Approximate values from a learned model for materials that may not exist (not calculations):

* InGaAs2 covered by Ti0.7Nb0.3O2.15: ML-r2SCAN with hybrid band edges (remark: a learned potential made the glass; this method failed a lab check) electron barrier 1.45 eV
* GaN covered by P0.7B0.3O2.2: ML-r2SCAN with hybrid band edges (remark: a learned potential made the glass; this method failed a lab check) electron barrier 4.90 eV
* 4H-SiC covered by Ta0.9Y0.1O2.4: ML-r2SCAN with hybrid band edges (remark: a learned potential made the glass; this method failed a lab check) electron barrier 0.34 eV
* ML WSe2 covered by Y0.9Nb0.1O1.6: ML-r2SCAN with hybrid band edges (remark: a learned potential made the glass; this method failed a lab check) electron barrier 2.51 eV
* amorphous Ga2O3 on SiGe: ML-r2SCAN with hybrid band edges (remark: a learned potential made the glass; this method failed a lab check) electron barrier -0.33 eV
* SiGe covered by Al0.5Hf0.5O1.27N0.32: ML-r2SCAN with hybrid band edges (remark: a learned potential made the glass; this method failed a lab check) electron barrier 1.74 eV
* GaN covered by Ca2Pr2O5: ML-r2SCAN with hybrid band edges (remark: a learned potential made the glass; this method failed a lab check; 4f levels left out) electron barrier 1.26 eV
* amorphous Ti0.6Hf0.4O1.71N0.19 on Si: ML-r2SCAN with hybrid band edges, after melting in r2SCAN (remark: this method failed a lab check) electron barrier 0.24 eV
* Ge covered by Pr0.5Si0.5O1.07N0.46: ML-r2SCAN with hybrid band edges (remark: a learned potential made the glass; this method failed a lab check; 4f levels left out) electron barrier 2.65 eV
* ML WS2 covered by SiZrO4: ML-r2SCAN with hybrid band edges (remark: a learned potential made the glass; this method failed a lab check) electron barrier 1.78 eV
* GaN covered by Hf0.3Sn0.7O2: ML-r2SCAN with hybrid band edges (remark: a learned potential made the glass; this method failed a lab check) electron barrier -0.52 eV
* amorphous Hf0.6La0.4O1.8 on GaN: ML-r2SCAN with hybrid band edges (remark: a learned potential made the glass; this method failed a lab check) electron barrier 1.85 eV
* amorphous B0.7Al0.3O1.5 on GaN: ML-r2SCAN with hybrid band edges (remark: a learned potential made the glass; this method failed a lab check) electron barrier 4.30 eV
* GaAs covered by Ti2Ta2O9: ML-r2SCAN with hybrid band edges (remark: a learned potential made the glass; this method failed a lab check) electron barrier 0.86 eV
* 4H-SiC covered by ScN: ML-r2SCAN with hybrid band edges (remark: a learned potential made the glass; this method failed a lab check) electron barrier -0.66 eV
* 4H-SiC covered by P0.5Hf0.5O1.37N0.59: ML-r2SCAN with hybrid band edges (remark: a learned potential made the glass; this method failed a lab check) electron barrier 1.76 eV
* GaN covered by Tm0.8La0.2O1.5: ML-r2SCAN with hybrid band edges (remark: a learned potential made the glass; this method failed a lab check; 4f levels left out) electron barrier 1.51 eV
* amorphous Zr0.6Y0.4O1.8 on 3C-SiC: ML-r2SCAN with hybrid band edges (remark: a learned potential made the glass; this method failed a lab check) electron barrier 2.36 eV
* ML WS2 covered by Al0.7Sc0.3O1.29N0.14: ML-r2SCAN with hybrid band edges (remark: a learned potential made the glass; this method failed a lab check) electron barrier 2.04 eV
* amorphous Si0.6Ti0.4O2 on Ge: ML-r2SCAN with hybrid band edges (remark: a learned potential made the glass; this method failed a lab check) electron barrier 2.26 eV
* amorphous Ta0.7Si0.3O2.35 on InGaAs2: ML-r2SCAN with hybrid band edges (remark: a learned potential made the glass; this method failed a lab check) electron barrier 2.22 eV
* InSb covered by SiN0.52O1.22: ML-r2SCAN with hybrid band edges (remark: a learned potential made the glass; this method failed a lab check) electron barrier 4.33 eV
* amorphous Zr0.8Sc0.2O1.9 on InAlAs2: ML-r2SCAN with hybrid band edges (remark: a learned potential made the glass; this method failed a lab check) electron barrier 1.41 eV
* GaN covered by Al0.5B0.5O1.09N0.27: ML-r2SCAN with hybrid band edges (remark: a learned potential made the glass; this method failed a lab check) electron barrier 3.41 eV